Within ML-r2SCAN+rVV10, CaSnO3(0001) (R-3)/RbHoSe2(10-14) (R-3m) (remark: this method failed a lab check) is found to have a work per unit area to separate the interface into two free surfaces of 0.7 J m-2.

Within ML-r2SCAN+rVV10, SrAg5(11-21) (P6/mmm)/Ru(0001) (P63/mmc), fit 4 (remark: this method failed a lab check) is found to have a work per unit area to separate the interface into two free surfaces of 2.7 J m-2.

Fm-3m SrF2(110) on P-3m1 MgBe2N2(0001) was studied in ML-r2SCAN+rVV10 (remark: this method failed a lab check), where its work per unit area to separate the interface into two free surfaces equals 0.6 J m-2.

Within ML-r2SCAN+rVV10, WSi2(001) (I4/mmm)/GeS(100) (Pnma) (remark: this method failed a lab check) is found to have a work per unit area to separate the interface into two free surfaces of 1.0 J m-2.

ZrB12(100) (Fm-3m)/YSi2(10-10) (P6/mmm) was studied in ML-r2SCAN+rVV10 (remark: this method failed a lab check), where its work per unit area to separate the interface into two free surfaces equals 2.6 J m-2.

Within ML-r2SCAN+rVV10, F-43m ZnSe(110) on I-42d ZnSnP2(110) (remark: this method failed a lab check) is found to have a work per unit area to separate the interface into two free surfaces of 1.5 J m-2.

La2O2S(01-11) (P-3m1)/MnTiO3(10-14) (R-3) was studied in ML-r2SCAN+rVV10 (remark: this method failed a lab check), where its work per unit area to separate the interface into two free surfaces equals 1.1 J m-2.

CsAgO(110) (I4/m)/GdTaO4(001) (P2/c) was studied in ML-r2SCAN+rVV10 (remark: this method failed a lab check), where its work per unit area to separate the interface into two free surfaces equals 0.6 J m-2.

W(110) (Im-3m)/TaIr3(110) (Pm-3m) was studied in ML-r2SCAN+rVV10 (remark: this method failed a lab check), where its work per unit area to separate the interface into two free surfaces equals 5.9 J m-2.

MoC(10-10) (P-6m2)/SiS2(010) (Ibam) was studied in ML-r2SCAN+rVV10 (remark: this method failed a lab check), where its work per unit area to separate the interface into two free surfaces equals 0.3 J m-2.

TiH2(112) (I4/mmm)/ZrB2(10-11) (P6/mmm) was studied in ML-r2SCAN+rVV10 (remark: this method failed a lab check), where its work per unit area to separate the interface into two free surfaces equals 2.8 J m-2.

Within ML-r2SCAN+rVV10, P-3m1 TiSe2(0001) on I4/mmm Ba2PbO4(001) (remark: this method failed a lab check) is found to have a work per unit area to separate the interface into two free surfaces of 0.4 J m-2.

GaSe(0001) (P-6m2)/BaO2(001) (I4/mmm) was studied in ML-r2SCAN+rVV10 (remark: this method failed a lab check), where its work per unit area to separate the interface into two free surfaces equals 0.3 J m-2.

Ta2C(0001) (P-3m1)/MoS2(0001) (R3m) was studied in ML-r2SCAN+rVV10 (remark: this method failed a lab check), where its work per unit area to separate the interface into two free surfaces equals 2.4 J m-2.

Within ML-r2SCAN+rVV10, Bi2Te2S(0001) (R-3m)/C(111) (Fd-3m), fit 2 (remark: this method failed a lab check) is found to have a work per unit area to separate the interface into two free surfaces of 1.2 J m-2.

V2B3(010) (Cmcm)/B6O(01-12) (R-3m) was studied in ML-r2SCAN+rVV10 (remark: this method failed a lab check), where its work per unit area to separate the interface into two free surfaces equals 4.4 J m-2.